Estimates from a network trained on simulations (not calculations):

formula  space group  system  method  remark  result
La3MgCuSb2  C2/m  -  ML-r2SCAN  -  ρλ along the most favorable axis 32 ×10⁻¹⁶ Ω m²
Mn2Fe3Cu2Ni3Te6  P4/n  -  ML-r2SCAN  -  ε_2 at 3 eV excluding the intraband (Drude) term 12
a-Ta17P29Se54  -  -  ML-r2SCAN+rVV10  a learned potential made the glass  average CN 3
Al2GeSe  I-42d  Ge-on-Se antisite defect  ML-r2SCAN+rVV10 with HSE06 band edges  further charges may be stable  (0/−) level's depth below the conduction band minimum 1.2 eV
Mg4InAl3  R3  -  ML-r2SCAN  -  ε_2 at 1 eV excluding the intraband (Drude) term 64
Cs6Tl3TcHgI3Br10  Cm  -  ML-r2SCAN shifted to the HSE06 gap + SOC  -  birefringence Δn at 589 nm 0.14
FrCa2Re2Cl12F3  P1  -  ML-r2SCAN  -  magnetic moment per atom 0.00 μ_B/atom
CaNb2Ga4  I4/mmm  -  ML-r2SCAN  -  ε_2 at 1.25 eV excluding the intraband (Drude) term 20
LaAgAu  Immm  -  ML-r2SCAN  -  wavelength of the reflectance dip 435 nm
Ba5Y3Lu3Mn2Sn6S8  Pmmn  -  ML-r2SCAN+rVV10  -  density 5.9 g cm⁻³
CoRhSb  Pnma  -  ML-r2SCAN  -  DOS spin polarization at E_F -7 %
InSb0.125As0.875/AlSb0.6875As0.3125 heterostructure, coherently strained to (001)-oriented InP  -  -  ML-HSE06 + SOC  -  estimated band gap E_g of AlAs0.3125Sb0.6875 1.3 eV